# Properties predicted by machine learning for known or invented materials (not simulated directly)

tetragonal ScTiSb (space group I4/mmm) by ML-r2SCAN => modulus of rigidity 48.3 GPa
tetragonal Hf<sub>2</sub>MgPt<sub>2</sub>O<sub>7</sub> (space group P4mm) by ML-r2SCAN => modulus of rigidity 65 GPa
triclinic C<sub>26</sub>H<sub>31</sub>NO<sub>3</sub> (space group P1) by ML-r²SCAN+rVV10 => modulus of rigidity 5.0 GPa
triclinic NiSb<sub>3</sub>O<sub>6</sub> (space group P-1) by ML-r2SCAN => modulus of rigidity 21.7 GPa
tetragonal Ag<sub>2</sub>RhSiSe<sub>5</sub> (space group I4/mmm) by ML-r²SCAN+rVV10 => modulus of rigidity 18.1 GPa
NaCl-type neodymium(II) oxide by ML-PBEsol => modulus of rigidity 76 GPa
Cu5Ag7 (space group Imm2) by ML-r2SCAN => modulus of rigidity 34.6 GPa
tetragonal Hf<sub>5</sub>Ru<sub>4</sub>Au (space group P4/mmm) by ML-r2SCAN => modulus of rigidity 86 GPa
tetragonal YHfRhCo (space group P4mm) by ML-r2SCAN => modulus of rigidity 58 GPa
orthorhombic Fe<sub>2</sub>Au<sub>5</sub>As<sub>3</sub> (space group Cmc2<sub>1</sub>) by ML-r²SCAN+rVV10 => modulus of rigidity 22.4 GPa
monoclinic MgAg<sub>2</sub>Au<sub>2</sub> (space group C2/m) by ML-r2SCAN => modulus of rigidity 30.3 GPa
triclinic Na<sub>2</sub>Zn<sub>4</sub>GaAlTe<sub>8</sub> (space group P1) by ML-r²SCAN+rVV10 => modulus of rigidity 14.3 GPa
tetragonal La<sub>2</sub>Se<sub>2</sub>O (space group I4<sub>1</sub>) by ML-r²SCAN+rVV10 => modulus of rigidity 30.3 GPa
trigonal LiYCd<sub>2</sub>Te<sub>4</sub> (space group P3m1) by ML-r²SCAN+rVV10 => modulus of rigidity 12.3 GPa
orthorhombic Cs<sub>3</sub>(BF<sub>4</sub>)F<sub>2</sub> (space group Cmc2<sub>1</sub>) by ML-r2SCAN => modulus of rigidity 6.1 GPa
W2MnSi2 (space group P21/m) by ML-r2SCAN => modulus of rigidity 115 GPa